Neural-network predictions (not first-principles results).

HfIr$_{3}$–diamond (100) interface
functional: ML-r²SCAN with HSE06 band edges
remark: this method failed a lab check
φ$_{Bn}$: 4.34 eV

TiPt$_{8}$–InGaAs$_{2}$ (001) interface
functional: ML-r²SCAN with HSE06 band edges
remark: this method failed a lab check
φ$_{Bn}$: 0.03 eV

Ca$_{2}$In–gallium phosphide (100) interface
functional: ML-r²SCAN with HSE06 band edges
remark: this method failed a lab check
φ$_{Bn}$: 0.85 eV

MoAl$_{5}$–4H-SiC (0001) interface
functional: ML-r²SCAN with HSE06 band edges
remark: this method failed a lab check
φ$_{Bn}$: 1.43 eV

LaPd$_{5}$–Ga$_{2}$AsSb (001) interface
functional: ML-r²SCAN with HSE06 band edges
remark: this method failed a lab check
φ$_{Bn}$: 0.12 eV

Ni3Si on diamond(110)
functional: ML-r²SCAN with HSE06 band edges
remark: this method failed a lab check
φ$_{Bn}$: 4.37 eV

LaSi on 4H-SiC(0001)
functional: ML-r²SCAN with HSE06 band edges
remark: this method failed a lab check
φ$_{Bn}$: 0.98 eV

ScAg–SiGe (110) interface
functional: ML-r²SCAN with HSE06 band edges
remark: this method failed a lab check
φ$_{Bn}$: 0.48 eV